README: all listed values are machine-learned estimates of what the stated method would give and should not be cited as calculations or measurements. Some random noise has been added.

Within the ML-predicted HSE06 approximation, the binding energy (positive if they attract) (between neutral defects) for Hf on Ge's site next to Y on Ge's site in diamond-cubic Ge (Fd-3m) takes the value 2.4 eV.
The value we adopt for the ML-predicted HSE06 interstitial binding energy (relative to the existing neutral cluster and a distant neutral interstitial, positive if bound) of the Li_i defect attached to a single GaV defect in Si-I is about 1.6 eV.
The ML-predicted HSE06 number for the attachment energy (one extra neutral interstitial joining a neutral cluster, positive if bound) of Ta at an interstitial site attached to a vacancy whose nearest neighbours include three Zn in diamond cubic Si (Fd-3m) is 2.21 eV.
For the binding energy (positive if they attract) (between neutral defects) of a nearest-neighbor Zr_Ge–B_Ge pair in zinc-blende SiGe (F-43m, no. 216, ordered arrangement of the alloy atoms), ML-predicted HSE06 yields about 0.2 eV.
The ML-predicted HSE06 functional places the interstitial trapping energy (energy before capture minus energy after, neutral charge states throughout) for α-Ge containing one Fe atom in an interstitial position attached to the MgV cluster at about 2.37 eV.
For a complex of a Sc-for-Ge substitution and a Fe-for-Ge substitution in zincblende SiGe (ordered alloy structure), the pairing energy (neutral pair from neutral constituents, positive means attraction) expected from ML-predicted HSE06 is 0.78 eV.
For reference, the ML-predicted HSE06 capture energy (drop in energy on adding one neutral interstitial to the neutral cluster) for Si containing interstitial C attached to a vacant site bordered by three Al in substitutional positions is 5.28 eV.
In this work, the binding energy of the added interstitial for the complex formed when one Fe atom in an interstitial position joins a vacancy decorated with four As on adjacent substitutional sites in Ge (remark: all defects neutral) at the ML-predicted HSE06 level is 2.46 eV.
This section concerns a complex of one vacancy and one Ge and two N on adjoining lattice sites in diamond cubic Si (Fd-3m), whose vacancy-dopant cluster binding energy (amount by which the neutral cluster lies below all its isolated neutral parts) in ML-predicted HSE06 is 5.6 eV.
Result for the Mn_Si–Ba_Si pair in diamond cubic Si (Fd-3m), ML-predicted HSE06 level, binding energy (positive if they attract) (between neutral defects): 2.3 eV.
At the ML-predicted HSE06 level, the interstitial-to-cluster binding energy for diamond cubic Si (Fd-3m) containing Pd at an interstitial site attached to a vacant site bordered by two In in substitutional positions (remark: all defects neutral) is 2.72 eV.
Entry for the Sb–In complex (Sb(Ge)–In(Ge)) in zinc-blende GeSi (F-43m, ordered alloy phase): ML-predicted HSE06 pair binding energy (neutral defects, energy released on pairing) = 1.4 eV.
Q: What is the ML-predicted HSE06 interstitial detachment energy (cost of moving the added interstitial far from the cluster, all species neutral) for the complex formed when Co at an interstitial site joins a vacant site bordered by three Ga in substitutional positions in silicon-I? A: about 2.2 eV.
Question: For a complex of a substitutional Hf impurity and interstitial Pt in diamond cubic Si, what is the binding energy E$_b$ for neutral defects (energy cost of separating the pair) in ML-predicted HSE06? Answer: about 2.13 eV.
The ML-predicted HSE06 number for the binding energy (positive if they attract) (between neutral defects) of Mn on Ge's site next to Sn on Ge's site in diamond-cubic Ge (Fd-3m) is -0.04 eV.
Estimated trapping energy (energy released when the neutral cluster binds one more neutral interstitial) for an interstitial Al atom trapped by a monovacancy with two Sn substituted in its first shell in α-germanium (ML-predicted HSE06): 4.5 eV.
Entry for the Cr–Li complex (CrGe–LiGe) in zinc-blende Si0.5Ge0.5 (alloy in an ordered configuration): ML-predicted HSE06 E_bind for neutral defects (energy released on pairing) = 1.12 eV.
